Task: estimate the ML-DD-RSH-CAM result for Cu3Cd7Zn2Be14O26 [No. 5].
Answer: predicted band gap 4.48 eV